Estimates, from a fitted model

# ML-estimated thermal conductivity κ [W m⁻¹ K⁻¹]; ML-estimated bulk modulus K [GPa]; ML-estimated heat of formation [eV/atom]; ML-estimated highest phonon frequency [cm⁻¹]
Hg(AlTe2)2 is 1.18 33.0 -0.50 336
Tl2.9Li0.1AsSe3 is 0.320 19.2 -0.32 275
RbSmTe2 is 1.48 28.3 -1.60 140
Ni4As2Se is 11.7 128 -0.34 283
Ag0.8Cu0.2I is 0.279 25.6 -0.33 138
Ca3AlO4F is 2.99 112 -3.54 794
Dy2Co12Ge7 is 8.4 158 -0.39 346
Al0.4In0.1Ga0.38Fe0.12P is 4.28 79 -0.52 449
Sb2Te5 is 1.10 26.3 -0.06 181
YMgH is 23.9 58 -0.42 769
GaMg2Si2 is 18.9 62 -0.12 355
Ti0.99Sc0.01S3 (space group P21/m) is 3.54 48.6 -1.25 558
La3Sc5O12 is 4.34 164 -3.91 686
ZnHBrS is 1.69 20.4 -0.75 1977
Cd0.69Sr0.31F2 is 1.98 76 -2.98 372
rhombohedral Na2ZrTeO6 (space group R3) is 3.64 130 -2.31 815
As0.09P0.91 is 8.4 26.8 -0.04 497
RbK2I3 is 1.46 11.6 -1.69 109
KSnBi5Te9 is 0.59 32.1 -0.32 149
Sr4ZnSiSe7 is 0.68 44.9 -1.70 405